ML-r²SCAN with HSE06 band edges gives substitutional N on the Se site (NSe) in tetragonal LaCuOSe (P4/nmm, No. 129) (remark: further charges may be stable) an acceptor ionization energy (0/1-) of 0.72 eV.

ML-r²SCAN with HSE06 band edges gives substitutional Fe on the Mg site (FeMg) in trigonal magnesium zinc nitride (MgZn2N2) (P-3m1, No. 164) (remark: further charges may be stable) an acceptor ionization energy (0/1-) of 1.77 eV.

ML-DD-RSH-CAM predicts that substitutional K on the Ba site (KBa) in triclinic barium aluminum oxide (Ba3Al4O9) (P-1, No. 2) (remark: further charges may be stable) has an acceptor ionization energy (0/1-) of 2.46 eV.

ML-r2SCAN meta-GGA gives substitutional Zn on the Ga site (ZnGa) in monoclinic gallium oxide (Ga2O3) (C2/m, No. 12) (remark: further charges may be stable) an acceptor ionization energy (0/1-) of 1.29 eV.

ML-HSE06 hybrid DFT gives a native N interstitial (N_i) in orthorhombic SrGdSiN3 (Cmce, No. 64) (remark: further charges may be stable) an acceptor ionization energy (0/1-) of 1.65 eV.

ML-HSE06 hybrid DFT gives a native O interstitial (O_i) in triclinic NaRaP3O9·3H2O (P-1, No. 2) (remark: further charges may be stable) an acceptor ionization energy (0/1-) of 2.91 eV.

ML-r²SCAN+rVV10 with HSE06 band edges predicts that N on Te's site in Ag2GaAlTe4 (I-4) (remark: further charges may be stable) has an acceptor ionization energy (0/1-) of 0.02 eV.

ML-DD-RSH-CAM predicts that substitutional Pt on the Nb site (PtNb) in monoclinic lanthanum niobium oxide (LaNbO4) (C2/c, No. 15) (remark: further charges may be stable) has an acceptor ionization energy (0/1-) of 2.74 eV.

ML-HSE06 hybrid DFT predicts that interstitial Sb in K4Ag3GeSb3 (P42/n) (remark: further charges may be stable) has an acceptor ionization energy (0/1-) of 0.77 eV.

ML-r²SCAN with HSE06 band edges gives a vacancy on the Ga sublattice (VGa) in monoclinic Ag2Ga2Te3S (C2, No. 5) (remark: further charges may be stable) an acceptor ionization energy (0/1-) of 0.30 eV.

ML-r²SCAN with HSE06 band edges gives a vacancy on the Zn sublattice (VZn) in rhombohedral Ag6Zn3As4O12 (R3, No. 146) (remark: further charges may be stable) an acceptor ionization energy (0/1-) of 0.78 eV.

ML-HSE06 hybrid DFT predicts that substitutional Eu on the In site (EuIn) in orthorhombic praseodymium indium oxide (PrInO3) (Pnma, No. 62) (remark: further charges may be stable; 4f levels left out) has an acceptor ionization energy (0/1-) of 3.60 eV.

ML-HSE06 hybrid DFT gives substitutional Pd on the Sb site (PdSb) in rhombohedral SnSb2B2O7 (R32, No. 155) (remark: further charges may be stable) an acceptor ionization energy (0/1-) of 0.89 eV.

ML-r²SCAN with HSE06 band edges gives substitutional W on the Ta site (WTa) in monoclinic tantalum oxide (Ta2O5) (C2/c, No. 15) (remark: further charges may be stable) an acceptor ionization energy (0/1-) of 4.05 eV.

ML-HSE06 hybrid DFT gives a vacancy on the Te sublattice (VTe) in monoclinic Mn(TeO3)2 (P21/c, No. 14) (remark: further charges may be stable) an acceptor ionization energy (0/1-) of 1.71 eV.

ML-r²SCAN with HSE06 band edges gives a Sn-on-Y antisite (SnY) in orthorhombic yttrium tin sulfide (Y2SnS4) (Pnma, No. 62) (remark: further charges may be stable) an acceptor ionization energy (0/1-) of 0.83 eV.

ML-DD-RSH-CAM gives Bi on As's site in Ge3As4 (P-43m) (remark: further charges may be stable) an acceptor ionization energy (0/1-) of 0.63 eV.

ML-r²SCAN with HSE06 band edges gives Li on Be's site in BeAl2O4 (R-3) (remark: further charges may be stable) an acceptor ionization energy (0/1-) of 1.86 eV.

ML-r²SCAN with HSE06 band edges gives substitutional Ag on the O site (AgO) in tetragonal tin oxide (Sn3O4) (P42/mbc, No. 135) (remark: further charges may be stable) an acceptor ionization energy (0/1-) of 1.44 eV.

ML-PBE0 predicts that substitutional Br on the O site (BrO) in monoclinic hafnium oxide (HfO2) (P21/c, No. 14) (remark: further charges may be stable) has an acceptor ionization energy (0/1-) of 5.83 eV.

ML-r²SCAN with HSE06 band edges predicts that a Np-on-K antisite (NpK) in triclinic potassium neptunium oxide (KNp3O9) (P1, No. 1) (remark: further charges may be stable) has an acceptor ionization energy (0/1-) of 2.37 eV.

ML-DD-RSH-CAM gives a Mg-on-Ga antisite (MgGa) in tetragonal silver magnesium gallium oxide (AgMg2GaO4) (I-42m, No. 121) (remark: further charges may be stable) an acceptor ionization energy (0/1-) of 1.89 eV.

ML-r²SCAN with HSE06 band edges predicts that substitutional N on the O site (NO) in klebelsbergite (Sb4O4(SO4)(OH)2) (remark: further charges may be stable) has an acceptor ionization energy (0/1-) of 0.91 eV.